Estimates for ideal, clean interfaces

Calculations on cubic HfB12 (111)/hexagonal ScB2 (0001) with ML-estimated r²SCAN+rVV10 yield a W_sep of 7.3 J/m2.
With ML-estimated r²SCAN+rVV10, we obtain for spinel ZnCr2O4 (100)/cubic SrF2 (110) a W_sep of 1.08 J/m2.
Calculations on Pm-3m MgAu(111) on Fm-3m SrF2(111) with ML-estimated r²SCAN+rVV10 (remark: this method failed a lab check: work of separation) yield a W_sep of 0.61 J/m2.
With ML-estimated r²SCAN+rVV10, we obtain for rhombohedral Zr3O (0001)/fcc Al (110) a W_sep of 3.52 J/m2.
With ML-estimated r²SCAN+rVV10, we obtain for orthorhombic HfSi (001)/cubic Sr3SnO (100) a W_sep of 1.43 J/m2.
Calculations on R-3m Ba3As2O8(0001) on P63/mmc MoSe2(0001) with ML-estimated r²SCAN+rVV10 yield a W_sep of 0.3 J/m2.
With ML-estimated r²SCAN+rVV10, we obtain for Im-3m Mo(100) on I4/mcm Co2B(101) a W_sep of 5.17 J/m2.
Calculations on Pm-3m Ba3SnO(110) on Cmcm InPO4(001) with ML-estimated r²SCAN+rVV10 (remark: this method failed a lab check: work of separation) yield a W_sep of 2.5 J/m2.
With ML-estimated r²SCAN+rVV10, we obtain for hexagonal TaS2 (0001)/tetragonal MgSiAs2 (110) (remark: this method failed a lab check: work of separation) a W_sep of 0.53 J/m2.
Calculations on cubic TiN (100)/tetragonal Cu2HgSiTe4 (001) with ML-estimated r²SCAN+rVV10 (remark: this method failed a lab check: work of separation) yield a W_sep of 0.98 J/m2.
Calculations on perovskite Ti3AlC (100)/tetragonal V3B2 (100) with ML-estimated r²SCAN+rVV10 yield a W_sep of 5.36 J/m2.
With ML-estimated r²SCAN+rVV10, we obtain for a film of Ag (111) on Si-ended W5Si3-structured Mo5Si3 (110) (remark: this method has passed no lab check, and failed one on pairs that react) a W_sep of 2.04 J/m2.
With ML-estimated r²SCAN+rVV10, we obtain for tetragonal CoPt (101)/trirutile MgTa2O6 (100) (remark: this method failed a lab check: work of separation) a W_sep of 1.2 J/m2.
With ML-estimated r²SCAN+rVV10, we obtain for tetragonal Pd4Se (001)/cubic CsPbF3 (100) (remark: this method failed a lab check: work of separation) a W_sep of 0.87 J/m2.
With ML-estimated r²SCAN+rVV10, we obtain for cubic ZnS (110)/orthorhombic Na2PtO2 (010) a W_sep of 0.64 J/m2.
Calculations on half-Heusler TmNiSb (110)/tetragonal Zn3P2 (100) with ML-estimated r²SCAN+rVV10 yield a W_sep of 1.71 J/m2.
Calculations on hexagonal Zr5Si3 (10-10)/trigonal Cs2PtC2 (10-10) with ML-estimated r²SCAN+rVV10 (remark: this method failed a lab check: work of separation) yield a W_sep of 0.73 J/m2.
Calculations on rock-salt TbAs (100)/antifluorite Li2O (111) with ML-estimated r²SCAN+rVV10 (remark: this method failed a lab check: work of separation) yield a W_sep of 0.53 J/m2.
Calculations on tetragonal TiGa3 (112)/hexagonal Sr (0001) with ML-estimated r²SCAN+rVV10 yield a W_sep of 1.69 J/m2.
With ML-estimated r²SCAN+rVV10, we obtain for tetragonal MoO2 (100)/fcc Pt (110) a W_sep of 1.73 J/m2.
With ML-estimated r²SCAN+rVV10, we obtain for hexagonal Tm (10-10)/CsCl-type NdHg (111) a W_sep of 2.19 J/m2.
With ML-estimated r²SCAN+rVV10, we obtain for C49 ZrSi2 (010)/hexagonal YCu5 (0001) a W_sep of 3.73 J/m2.
With ML-estimated r²SCAN+rVV10, we obtain for a film of TiN (001) on TaN-ended TaN (10−11) (tungsten carbide type) (remark: this method has passed no lab check, and failed one on pairs that react) a W_sep of 2.17 J/m2.
Calculations on perovskite YScO3 (110)/orthorhombic TlF (100) with ML-estimated r²SCAN+rVV10 yield a W_sep of 0.65 J/m2.
With ML-estimated r²SCAN+rVV10, we obtain for P63/mcm Sc5Si3(10-10) on R-3m RbTbS2(10-14) (remark: this method failed a lab check: work of separation) a W_sep of 1.39 J/m2.
Calculations on a film of Nb (110) on BaO-ended cubic perovskite-structured BaSnO3 (001) with ML-estimated r²SCAN+rVV10 (remark: this method failed a lab check: a work of adhesion's change between two substrates) yield a W_sep of 1.15 J/m2.
With ML-estimated r²SCAN+rVV10, we obtain for Pm-3m SrMg(100) on R-3m RbLaO2(10-14) (remark: this method failed a lab check: work of separation) a W_sep of 0.71 J/m2.
Calculations on tetragonal SrGa4 (112)/CsCl-type NdCd (100) with ML-estimated r²SCAN+rVV10 yield a W_sep of 1.96 J/m2.
Calculations on P-31m Ta2N(0001) on Pm-3m VIr3(111) with ML-estimated r²SCAN+rVV10 yield a W_sep of 6.16 J/m2.
With ML-estimated r²SCAN+rVV10, we obtain for P63/mmc InGaO3(10-12) on I41/a BaAu2O4(100) a W_sep of 1.63 J/m2.
With ML-estimated r²SCAN+rVV10, we obtain for tetragonal Ti4O5 (101)/hexagonal PtSn (10-11) a W_sep of 3.34 J/m2.
With ML-estimated r²SCAN+rVV10, we obtain for C15 YRh2 (110)/rock-salt ThSe (100) a W_sep of 2.82 J/m2.